{"formula": "La8Y7TiBr40", "sg": "P21/m", "xc": "ML-r2SCAN+rVV10 shifted to the HSE06 gap", "direct absorption at 589 nm [per μm]": 0.5}
{"formula": "Cs2Ti6O13", "sg": "Cm", "xc": "ML-DD-r2SCANH", "excess of the least direct gap over the band gap by DD-r2SCANH [eV]": 0.066}
{"formula": "Ba3CaN2F2", "sg": "Cm", "xc": "ML-DFT (r2SCAN)", "largest thickness coupling k2 [%]": 10.41}
{"formula": "Ta3W2Au4", "sg": "I4/mmm", "xc": "ML-DFT (r2SCAN)", "interband ε2 (5 eV)": 13.2}